# Output of a DFT surrogate for materials that may not exist (not calculations)

Compound	Space group	System	Theory	Remark	Result
Si(001) covered by Mo<sub>2</sub>C, with Se segregated at the interface	-	-	ML-r2SCAN	-	interfacial energy σ 1.26 J/m2
VGaTe<sub>2</sub> in bilayer form	-	-	ML-r²SCAN+rVV10	this method failed a lab check	work of separation 0.320 J/m2
I4/mmm Gd2BiO2(101) on Fm-3m TiC(100)	-	-	ML-r²SCAN+rVV10	this method failed a lab check	work of separation 1.24 J/m2
In3AlSb4	I-42m	Mg on In's site, in the growth that favours it most	ML-r²SCAN+rVV10 with HSE06 band edges	further charges may be stable	ΔH<sub>f</sub> (E<sub>F</sub> = E<sub>VBM</sub> + E<sub>g</sub>/2) 0.27 eV
Cs<sub>2</sub>N<sub>4</sub>O<sub>3</sub>	R3m, No. 160	-	ML-r²SCAN and r²SCAN+rVV10	-	static dielectric constant ε<sub>0</sub> 5.32
Sr<sub>2</sub>MnNa<sub>2</sub>	R-3m, No. 166	-	ML-r2SCAN	-	bulk elastic modulus 12.0 GPa
RuTeSe	P213	-	ML-r2SCAN	-	direction-averaged phonon thermal conductivity of the isotopically pure crystal at 300 K from the Boltzmann transport equation with r2SCAN 17.7 W m-1 K-1
NaK<sub>2</sub>F<sub>6</sub>	P-3m1, No. 164	temperature: 300	ML-r2SCAN	-	direction-averaged phonon thermal conductivity of the isotopically pure crystal at 300 K from the Boltzmann transport equation with r2SCAN 1.18 W m-1 K-1
niobium(III) fluoride (NbF<sub>3</sub>)	P2<sub>1</sub>/c, No. 14	sulfur at the fluorine position (S<sub>F</sub>), in the growth environment that most promotes this defect	ML-r²SCAN+rVV10 with HSE06 band edges	further charges may be stable	ΔH<sub>f</sub> (E<sub>F</sub> = E<sub>VBM</sub> + E<sub>g</sub>/2) 1.15 eV
Ti<sub>3</sub>Ca<sub>5</sub>	Pmn2<sub>1</sub>, No. 31	-	ML-r2SCAN	-	G 14.7 GPa
AlGaP<sub>2</sub>	R3m, No. 160	silicon at the aluminum position (Si<sub>Al</sub>)	ML-r²SCAN with HSE06 band edges	further charges may be stable	transition level ε(+1/0) measured from the VBM 2.21 eV
C11H11F5O3S	P-1	-	ML-r²SCAN+rVV10	-	effective mass of electrons 6.9 m0
amorphous Cr81Sr15Al4 oxynitride with 28% N	-	-	ML-r²SCAN+rVV10	a learned potential made the glass	density ρ 4.41 g/cc
BeTe(001) covered by LaC<sub>2</sub>	-	-	ML-r²SCAN with HSE06 band edges	this method failed a lab check	electron injection barrier 1.18 eV
melt-quenched amorphous Al<sub>0.75</sub>Si<sub>0.25</sub>O<sub>1.393</sub>N<sub>0.155</sub>	-	-	an ML model of a learned potential	-	density ρ 2.81 g/cc
Ba<sub>2</sub>YC<sub>2</sub>O<sub>6</sub>F<sub>3</sub>	Pbcn, No. 60	indium at the yttrium position (In<sub>Y</sub>)	ML-HSE06	further charges may be stable	transition level ε(+1/0) measured from the VBM 0.90 eV
SrSe<sub>3</sub>	Aea2, No. 41	-	ML-r²SCAN+rVV10	-	predicted E<sub>gap</sub> 0.63 eV
melt-quenched amorphous Ga<sub>8</sub>Si<sub>16</sub>Se<sub>76</sub>	-	-	ML-HSE06	a learned potential made the glass	predicted band gap E<sub>g</sub> excluding band-tail states 2.29 eV
LaNaO5RbTa	C2	-	ML-r2SCAN	without LO-TO splitting	highest optical phonon frequency at Γ 783 cm-1
Hg<sub>0.25</sub>Mg<sub>0.75</sub>S<sub>0.0625</sub>Se<sub>0.9375</sub>/In<sub>0.5</sub>Al<sub>0.4375</sub>Ga<sub>0.0625</sub>P<sub>0.8125</sub>Sb<sub>0.1875</sub> heterostructure, (110) orientation, at the in-plane lattice constant of Zn<sub>0.1875</sub>Mg<sub>0.8125</sub>Se	-	-	ML-HSE06 with spin–orbit coupling	this method failed a lab check	conduction band offset E<sub>c</sub>(In<sub>0.5</sub>Al<sub>0.4375</sub>Ga<sub>0.0625</sub>P<sub>0.8125</sub>Sb<sub>0.1875</sub>) − E<sub>c</sub>(Hg<sub>0.25</sub>Mg<sub>0.75</sub>S<sub>0.0625</sub>Se<sub>0.9375</sub>) 0.43 eV
amorphous Al67Si29Ba4 oxide	-	-	ML-r²SCAN+rVV10	a learned potential made the glass	modulus of elasticity 110 GPa
melt-quenched amorphous 37.9La<sub>2</sub>O<sub>3</sub>·37.2SrO·24.8SiO<sub>2</sub>	-	-	ML-HSE06	a learned potential made the glass	predicted bandgap energy with band tails included 4.84 eV
CuYCaSe<sub>3</sub>	Cmcm, No. 63	-	ML-r²SCAN and r²SCAN+rVV10	-	ε<sub>inf</sub> 7.03
Ba<sub>3</sub>FeB<sub>3</sub>O<sub>9</sub>	R-3, No. 148	vacant barium site (Va<sub>Ba</sub>), in the growth environment that most promotes this defect	ML-r²SCAN with HSE06 band edges	further charges may be stable	ΔH<sub>f</sub> (E<sub>F</sub> = E<sub>VBM</sub> + E<sub>g</sub>/2) 1.79 eV
melt-quenched amorphous Zr<sub>26</sub>Te<sub>22</sub>Se<sub>52</sub>	-	-	ML-r²SCAN+rVV10	a learned potential made the glass	formation energy -0.84 eV/atom
WIrSrKO<sub>6</sub>	F-43m, No. 216	neutral vacant strontium site (Va<sub>Sr</sub>), in the strontium-rich limit	ML-r²SCAN+U	-	formation energy 6.00 eV
S3B5	R-3m	-	ML-r2SCAN	-	G 37.1 GPa
Co<sub>6</sub>YbSi<sub>6</sub>	Amm2, No. 38	-	ML-r2SCAN	-	bulk elastic modulus 190 GPa
MgSrGe	Pnma, No. 62	(310) slab, from the bulk band edges	ML-r2SCAN	-	ionization potential (IP) 3.03 eV
Ge<sub>5</sub>Cu<sub>6</sub>Zn	Immm, No. 71	-	ML-r2SCAN	-	plasma frequency ω<sub>p</sub> 7.09 eV
Fe<sub>2</sub>Zr<sub>2</sub>GeSi	Pmc2<sub>1</sub>, No. 26	(010) slab	ML-RPBE	-	ΔE_N (RPBE) -1.53 eV
YCN<sub>2</sub>	P3m1, No. 156	-	ML-r2SCAN	-	static dielectric constant ε<sub>0</sub> 12.4